crystal & space group & system & functional & formation energy of a close antisite pair [eV] \\
\hline
H13N5OSn14Zn & P-1 & pair of N_O and O_N antisite defects, charge: 0 & ML-r2SCAN+rVV10 & 0.39 \\
C14H21NO2S & P1 & H and S on each other's sites, charge: 0 & ML-r²SCAN & 1.40 \\
Ni3TiO5 & Iba2 & Ni and Ti on each other's sites, charge: 0 & ML-r2SCAN+U & 0.52 \\
B4S3Se3 & P-62c & pair of Se_B and B_Se antisite defects, charge: 0 & ML-r2SCAN+rVV10 & 4.61 \\
C16H12N8S2 & P-1 & pair of H_N and N_H antisite defects, charge: 0 & ML-r2SCAN+rVV10 & 0.65 \\
CaSe2 & Pnma & pair of Se_Ca and Ca_Se antisite defects, charge: 0 & ML-r²SCAN & 3.37 \\
InLa4Ru & Pmma & pair of La_In and In_La antisite defects, charge: 0 & ML-r²SCAN & 1.26 \\
C2HfZr & P4/mmm & pair of Hf_Zr and Zr_Hf antisite defects, charge: 0 & ML-r²SCAN & 0.13 \\
CuMoSeTe3 & Fmmm & pair of Cu_Mo and Mo_Cu antisite defects, charge: 0 & ML-r2SCAN+rVV10 & 1.99 \\
Al2Fe & I4/mcm & pair of Fe_Al and Al_Fe antisite defects, charge: 0 & ML-r²SCAN & 1.80 \\
TiSe & P-6m2 & Se and Ti on each other's sites, charge: 0 & ML-r²SCAN & 7.67 \\
RuIr3O8 & Immm & Ir and Ru on each other's sites, charge: 0 & ML-r²SCAN & -0.04 \\
CuLuO(PO4) & P-1 & Cu and Lu on each other's sites, charge: 0 & ML-r²SCAN & 2.01 \\
MgZnSiGeO6 & I-4 & Mg and Si on each other's sites, charge: 0 & ML-r²SCAN & 3.22 \\
SrCo2Si2 & I4/mmm & Co and Si on each other's sites, charge: 0 & ML-r²SCAN & 3.18 \\
MoP2Ti & Imm2 & pair of Mo_P and P_Mo antisite defects, charge: 0 & ML-r²SCAN & 5.21 \\
KLaPt6Y & P-3m1 & pair of Pt_La and La_Pt antisite defects, charge: 0 & ML-r²SCAN & 3.87 \\
CsH6N2Te & C2/c & pair of Te_Cs and Cs_Te antisite defects, charge: 0 & ML-r²SCAN & 3.19 \\
La2Mg2O11Sc2Sr3 & Pnnm & pair of Sc_La and La_Sc antisite defects, charge: 0 & ML-r²SCAN & 2.08 \\
GaO4ScZn & Cmcm & pair of Ga_Zn and Zn_Ga antisite defects, charge: 0 & ML-r²SCAN & 0.40 \\
GaO4Zr & P2_1/c & pair of Ga_Zr and Zr_Ga antisite defects, charge: 0 & ML-r²SCAN & 0.67 \\
Ni2Te3 & R3 & Ni and Te on each other's sites, charge: 0 & ML-r2SCAN+rVV10 & 3.11 \\
PtW & P4/mmm & pair of Pt_W and W_Pt antisite defects, charge: 0 & ML-r²SCAN & 1.45 \\
In7Te10 & R32 & In and Te on each other's sites, charge: 0 & ML-r2SCAN+rVV10 & 2.34 \\
Ga4In16Na3Zn9 & Pmmm & pair of Ga_Zn and Zn_Ga antisite defects, charge: 0 & ML-r²SCAN & -0.14 \\
Pd3Sc & Pmmn & pair of Pd_Sc and Sc_Pd antisite defects, charge: 0 & ML-r²SCAN & 1.88 \\
Ge3Mo5 & I4/mcm & pair of Ge_Mo and Mo_Ge antisite defects, charge: 0 & ML-r²SCAN & 2.17 \\
Sc2Ni9Rh & P4/mmm & Ni and Rh on each other's sites, charge: 0 & ML-r²SCAN & -0.34 \\
CuIn2Mn2O14Se2 & P-1 & pair of Mn_In and In_Mn antisite defects, charge: 0 & ML-r²SCAN & 0.92 \\
Ba2C2Rh & P-3m1 & pair of C_Rh and Rh_C antisite defects, charge: 0 & ML-r²SCAN & 3.58 \\
Al10Cu5La4Pt5 & Pmmm & pair of La_Cu and Cu_La antisite defects, charge: 0 & ML-r²SCAN & 3.08 \\
Al2GaLa & Pnma & pair of Ga_Al and Al_Ga antisite defects, charge: 0 & ML-r²SCAN & 0.18 \\